{"compound": "NaLa3HoBi3Te3O8(021) surface", "space_group": "Cmcm, No. 63", "system": "from the bulk band edges", "method": "ML-r2SCAN", "remark": "4f levels left out", "valence band maximum below the vacuum level [eV]": 4.2}
{"compound": "AgAlVF6", "space_group": "P312", "system": "(0001) surface, from the bulk band edges", "method": "ML-r2SCAN+U", "valence band maximum below the vacuum level [eV]": 4.2}
{"compound": "lanthanum gadolinium chromium oxide La2Gd3Cr5O15", "space_group": "P2_13, No. 198", "system": "(100) surface plane, from the bulk band edges", "method": "ML-HSE06", "valence band maximum below the vacuum level [eV]": 5.0}
{"compound": "ErPr2O4Br(102) surface", "space_group": "P4/mmm, No. 123", "system": "from the bulk band edges", "method": "ML-HSE06", "remark": "4f levels left out", "valence band maximum below the vacuum level [eV]": 6.1}
{"compound": "ruthenium telluride RuTe2", "space_group": "Pnnm, No. 58", "system": "(110) surface plane, from the bulk band edges", "method": "ML-HSE06", "valence band maximum below the vacuum level [eV]": 5.0}
{"compound": "In4SiAs2Te", "space_group": "I-42m", "system": "(101) surface, from the bulk band edges", "method": "ML-HSE06", "valence band maximum below the vacuum level [eV]": 5.1}
{"compound": "Mn3(PO4)2(010) surface", "space_group": "P2_1/c, No. 14", "system": "from the bulk band edges", "method": "ML-r2SCAN+U", "valence band maximum below the vacuum level [eV]": 6.5}
{"compound": "calcium aluminum oxide CaAl2O4", "space_group": "Cmcm, No. 63", "system": "(112) surface plane, from the bulk band edges", "method": "ML-HSE06", "valence band maximum below the vacuum level [eV]": 6.4}
{"compound": "Sc2O2(TiN2)", "space_group": "P-3m1, No. 164", "system": "(10-10) surface plane, from the bulk band edges", "method": "ML-r2SCAN", "valence band maximum below the vacuum level [eV]": 4.7}
{"compound": "calcium titanium oxide CaTiO3", "space_group": "P2/c, No. 13", "system": "(010) surface plane, from the bulk band edges", "method": "ML-HSE06", "valence band maximum below the vacuum level [eV]": 7.5}
{"compound": "scandium osmium oxide ScOsO4", "space_group": "Pbcn, No. 60", "system": "(010) surface plane, from the bulk band edges", "method": "ML-r2SCAN+U", "valence band maximum below the vacuum level [eV]": 5.5}
{"compound": "lithium magnesium aluminum phosphide LiMgAlP2", "space_group": "P2_1/c, No. 14", "system": "(10-1) surface plane, from the bulk band edges", "method": "ML-r2SCAN", "valence band maximum below the vacuum level [eV]": 4.6}